Machine-learning estimates (not first-principles results).

(100) orthorhombic Ba<sub>3</sub>ZnAl<sub>4</sub> surface (Pmmn, No. 59); ML-r2SCAN; specific surface energy: 0.64 J/m2
rhombohedral Ti<sub>3</sub>NbC<sub>2</sub> (R-3m, No. 166); ML-r2SCAN; intrinsic resistivity at 300 K: 35.1 μΩ·cm